Machine-learning estimates, not calculations

orthorhombic Ca2SiO4 (100)/rhombohedral MgAl2Se4 (0001); ML-estimated r²SCAN+rVV10; work of separation: 0.32 J/m²
cubic LaB6 (111)/cubic ScAl3 (110); ML-estimated r²SCAN+rVV10; work of separation: 1.68 J/m²
RuAl (110) on a Ta-terminated Ta2N (10−11) substrate; ML-estimated r²SCAN+rVV10 (remark: this method has passed no lab check, and failed one on pairs that react); work of separation: 4.57 J/m²
I41/amd ThCl4(101) on P63mc CdS(11-20); ML-estimated r²SCAN+rVV10; work of separation: 0.23 J/m²
tetragonal Zr3Te (101)/fcc Pd (110); ML-estimated r²SCAN+rVV10; work of separation: 4.42 J/m²
tetragonal NbAs (101)/fcc Cu (111); ML-estimated r²SCAN+rVV10; work of separation: 2.62 J/m²
P63/mmc Ti2InN(0001) on P-3m1 La2O2Se(0001); ML-estimated r²SCAN+rVV10 (remark: this method failed a lab check: work of separation); work of separation: 1.93 J/m²
hexagonal MgB2 (10-11)/B2 ErMg (111); ML-estimated r²SCAN+rVV10; work of separation: 2.48 J/m²
fcc Ni (110)/orthorhombic LaAsTe (101); ML-estimated r²SCAN+rVV10 (remark: this method failed a lab check: work of separation); work of separation: 2 J/m²
cubic LaSn3 (110)/double perovskite Ca3WO6 (10-1); ML-estimated r²SCAN+rVV10 (remark: this method failed a lab check: work of separation); work of separation: 1.16 J/m²
C15 MgCu2 (111)/1T-PdTe2 (0001); ML-estimated r²SCAN+rVV10; work of separation: 1.71 J/m²
Pt(111) on TiSi2(111) (C54 structure); ML-estimated r²SCAN+rVV10 (remark: this method has passed no lab check, and failed one on pairs that react); work of separation: 4.09 J/m²